Estimates, from a fitted model

Columns: ML-estimated room-temperature thermal conductivity [W/(m K)]; ML-estimated incompressibility [GPa]
SbSe$_{3}$Tl$_{3}$ 0.318 19.2
AsNiY (F$\bar{4}$3m) 3.62 107
CsY(MoO4)2 (C2/c) 2.47 59
CaNa$_{6}$O$_{4}$ 4.21 59
BeP$_{2}$Sr$_{2}$ 2.56 54
Ca$_{1.008}$Mg$_{0.984}$Fe$_{0.005}$Mn$_{0.0026}$Zn$_{0.0004}$C$_{2}$O$_{6}$ 5.7 98
In$_{0.77}$Ga$_{0.23}$N 31.4 141